Machine-learning estimates, not calculations

Crystal; Space group; Case; Method; Result
HfO2; Pca21; Br on the O site next to substitutional Lu on the Hf sublattice; surrogate HSE06; binding energy of the pair in charge state +2 0.81 eV
4H-SiC; -; As on Si's site next to F on Si's site; estimated HSE06; pair binding energy at total charge 0 1.2 eV
α-Al2O3; R-3c; nearest-neighbour pair of a vacancy left by a missing Al atom and W substituting for Al; ML-HSE06; pair binding energy at total charge 0 4.08 eV